Values estimated by a neural network for possibly hypothetical materials (not simulated directly):

When Cu6Ce2Ga (C2/m) is calculated with ML-r2SCAN, the Drude plasma energy ħΩ_p is 2.72 eV.
When Ir4Si (I4/m) is calculated with ML-r²SCAN, from the Fermi surface, the mean plasma energy ħω_p is 4.13 eV.
When Zr4Ni2In5 (P2/m) is calculated with ML-r2SCAN, the Drude plasma energy ħΩ_p is 2.85 eV.
We ran ML-r2SCAN on Ba5Ca3 (Pm) and found that its Drude plasma energy ħΩ_p is 1.10 eV.
When MgHfAu2 (C2) is calculated with ML-r2SCAN, the Drude plasma energy ħΩ_p is 4.37 eV.
When Al6PtSn (Pm-3) is calculated with ML-r2SCAN, the Drude plasma energy ħΩ_p is 4.82 eV.
When Sr2Rh2Zn (C2/c) is calculated with ML-r2SCAN, the Drude plasma energy ħΩ_p is 2.63 eV.
When Sc2Ni9Sn (P4/mmm) is calculated with ML-r2SCAN, the Drude plasma energy ħΩ_p is 2.68 eV.
When SrZrTiIr2 (I-4m2) is calculated with ML-r2SCAN, the Drude plasma energy ħΩ_p is 3.10 eV.
When Ta2Ru3Si (P4/mmm) is calculated with ML-r2SCAN, the Drude plasma energy ħΩ_p is 4.98 eV.
When W2CuSn (P4/m) is calculated with ML-r2SCAN, the Drude plasma energy ħΩ_p is 3.85 eV.
When Bi4Ru2Cu (R-3m) is calculated with ML-r2SCAN, the Drude plasma energy ħΩ_p is 4.14 eV.